Properties predicted by machine learning for possibly hypothetical materials (not calculations):

When FrTl2YF6 in R-3 is calculated with ML-r2SCAN, the electron effective mass is 0.66 electron masses.

When Li<sub>2</sub>SrSnS<sub>4</sub> in I-42m is calculated with ML-r2SCAN, the hole mass is 1.00 m_e.

When Ag2BAsS4 in Pmmn is calculated with ML-r2SCAN, the estimated band gap is 1.35 eV.

We ran ML-HSE06 on V<sub>Ge</sub> in GeSSe in Pnna (remark: further charges may be stable) and found that its transition level above valence band (+1/0) is 0.82 eV.

When an isolated Sb solute atom in Ga (elemental gallium) in Fm-3m is calculated with ML-r2SCAN, the heat of solution from its element is 0.86 eV.

When Mg8Zn12Te16Se3O in P21/c is calculated with ML-r2SCAN, the mean lattice thermal conductivity with one isotope of each element at 300 K by the Boltzmann equation in r2SCAN is 4.0 W/(m K).

We ran ML-r2SCAN on a PtTi/a-Al<sub>2</sub>O<sub>3</sub> gate stack (remark: a learned potential made the glass) and found that its unrelaxed work of separation is 2.73 J/m².

We ran an ML model of a dielectric-dependent hybrid with spin–orbit coupling on the Sr<sub>0.5</sub>Pb<sub>0.5</sub>ZrO<sub>3</sub>/LaAlO<sub>3</sub> heterojunction, strained to SrTiO<sub>3</sub> (001) (remark: this method failed a lab check) and found that its electron barrier from the first layer into the second is 0.46 eV.

We ran ML-HSE06 on NaH22C27SeN7 in R32 and found that its estimated band gap is 3.36 eV.

We ran ML-r2SCAN with HSE06 band edges on N<sub>S</sub> in K<sub>3</sub>VO<sub>3</sub>S in P2<sub>1</sub>/m (remark: further charges may be stable) and found that its transition level above valence band (0/-1) is 2.21 eV.

When Ag (001) on top of ZnTiO<sub>3</sub> (10−14) is calculated with ML-r2SCAN+rVV10 with HSE06 band edges, the electron barrier is 1.17 eV.

When the (100) surface plane of HgIn<sub>2</sub>Se<sub>2</sub> in P2<sub>1</sub>/m is calculated with ML-r2SCAN+rVV10, the work function is 4.53 eV.